formula & space group & system & functional & remark & result \\
\hline
Y$_{2}$IrPd$_{3}$Au & Pm, #6 & - & ML-r²SCAN & - & plasma frequency 3.41 eV \\
Sr$_{2}$MnSn$_{2}$S$_{8}$ & C2/m, #12 & (100)-oriented surface & ML-RPBE & - & adsorption energy of OH by RPBE 0.70 eV \\
NdTe$_{3}$Si$_{2}$ & Imma, #74 & (11-1)-oriented surface & ML-r²SCAN & - & work function 4.38 eV \\
amorphous silicon germanium boron oxide (Ge/(Si+Ge+B) = 0.17, B/(Si+Ge+B) = 0.05) & - & - & ML-r²SCAN & a learned potential made the glass & static dielectric constant 4.03 \\